A fitted model's guesses for possibly hypothetical materials

* Zn2AuNi (space group Pm-3m): ML-DFT-r2SCAN resistivity at 300 K 8.2 μΩ cm
* CaF2(110) (fluorite type) with a Ru(0001) overlayer: ML-r²SCAN+rVV10 with HSE06 band edges electron barrier 4.32 eV
* Mn5La10Te12Se8 (space group P6_3mc): ML-DFT-HSE06 electronic permittivity 7.90
* CuAl2AsSe2 (space group I-4m2): ML-DFT-r2SCAN static dielectric constant 9.4
* Rb2PtC2(10-10) with a ZrTe3(001) overlayer: ML-r²SCAN+rVV10 with HSE06 band edges (remark: this method failed a lab check) electron barrier 1.46 eV
* Ge4Se3O (space group P-1), substitutional gallium on the germanium site (Ga(Ge)): ML-DD-RSH-CAM (remark: further charges may be stable) transition level above valence band (0/-1) 0.53 eV
* Cu3Ru6Sb8 (space group P-3m1): ML-DFT-r2SCAN plasma frequency 2.57 eV
* TiAl on N-terminated diamond(001): ML-DFT-r2SCAN interface energy 1.11 J/m²